* orthorhombic BGaO3 (Pna21): ML-r2SCAN+U modulus of elasticity in shear 84 GPa
* Rh2SiSe5 (P-1), Rh on Se's site: ML-r2SCAN with HSE06 band edges (remark: further charges may be stable) (+/0) donor level above the valence band 0.39 eV
* orthorhombic Cs2SrHgSiTe5 (Pnma): ML-r2SCAN estimated bandgap 1.37 eV
* cubic Sr2ErReO6 (Fm-3m): ML-r2SCAN plasma frequency 2.04 eV
* InGaP2 covered by a-B2O3: ML-r2SCAN with hybrid band edges (remark: a learned potential made the glass; this method failed a lab check) conduction band offset (CBO, barrier for electrons) 4.40 eV
* MgAu/Ge(100) interface: ML-r2SCAN interface energy per unit area 0.81 J/m2
* monoclinic CuInSeS (Cc), Sb substituting for Se (SbSe), optimal growth conditions for forming the defect: ML-r2SCAN with HSE06 band edges (remark: further charges may be stable) formation energy (EF = Eg/2) 1.14 eV
* Bi(01-15) [R-3m] grown on NdN(100) [Fm-3m]: ML-r2SCAN+rVV10 (remark: this method failed a lab check) work of separation (WoS) 0.68 J/m2
* InGaO3 (P63/mmc), Sn on Ga's site: ML-r2SCAN with HSE06 band edges (remark: further charges may be stable) acceptor ionization energy (0/-) 3.56 eV
* MgTi2O5(001) [Cmcm] with a ZnSe(110) [F-43m] overlayer: ML-r2SCAN+rVV10 with HSE06 band edges valence band discontinuity ΔEv (positive if higher in ZnSe) 2.05 eV
* interface of Ge0.40625Si0.59375 with Ge0.375Si0.625, (001) orientation, at the in-plane lattice constant of Si0.5Ge0.5: ML-HSE06 with spin–orbit coupling (remark: this method failed a lab check) conduction band discontinuity ΔEc (positive if higher in Si0.625Ge0.375) -0.03 eV
* Hf2N2Po (P42/nmc), (101) surface: ML-r2SCAN surface formation energy 0.92 J/m2
* orthorhombic La2Zn3In3 (Pmmm): ML-r2SCAN (remark: without LO-TO splitting) highest phonon wavenumber at q = 0 (without LO–TO splitting) 162 cm^-1
* monoclinic RbNi2P2 (C2/m), neutral Rb monovacancy (VRb), Rb-rich growth conditions: ML-r2SCAN+rVV10 formation enthalpy 1.66 eV
* Au(100)/1L SnS2: ML-r2SCAN+rVV10 with HSE06 band edges (remark: this method failed a lab check) electron barrier height 0.18 eV
* monoclinic Rb2TiMo3O12 (C2), (100) facet: ML-r2SCAN E_vac − E_VBM 7.10 eV